These calculated values have been blurred a little, so none is exact

[approximate HSE06] α-Al2O3 in R-3c, V_Al vacancy beside a Zn_Al substitution (remark: Zn_Al–v_Al(+1) can rearrange into a lower defect; Zn_Al–v_Al can rearrange into a lower defect; the host may rearrange around v_Al(+1); v_Al can rearrange into a lower defect): binding energy associated with Zn_Al(0) + v_Al(+1) → Zn_Al–v_Al(+1) = 0.08 eV
[approximate HSE06] silicon, B_Si-Co_i complex: pair binding energy (B_Si(-1) + Co_i(+1) → B_Si–Co_i(0)) = 0.46 eV
[approximate HSE06] β-Ga2O3, Zr_Ga-V_O pair: neutral-state association energy = 0.33 eV
[approximate HSE06] anatase TiO2, Y on the Ti sublattice immediately neighbouring Y substituting for Ti (remark: the host may rearrange around Y_Ti–Y_Ti(+1); the host may rearrange around Y_Ti(+1)): fixed-charge binding energy (q = +1) = 0.49 eV
[approximate HSE06] rutile GeO2, vacant O site next to N substituting for O: fixed-charge binding energy (q = +2) = 0.24 eV
[approximate HSE06] cubic Sc2O3 in Ia-3, complex of Mg occupying one Sc site and N on the O sublattice at nearest-neighbour separation: energy lowering upon pairing, Mg_Sc(-1) + N_O(+4) → Mg_Sc–N_O(+3) = 1.78 eV
[approximate HSE06] wurtzite GaN, Mn on Ga's site next to a vacancy of Ga: binding energy (positive if they attract) (Mn_Ga(+1) + v_Ga(0) → Mn_Ga–v_Ga(+1)) = 0.99 eV
[approximate HSE06] baddeleyite-type HfO2, interstitial O next to interstitial O: binding energy for O_i(-2) + O_i(0) → O_i–O_i(-2) = 0.13 eV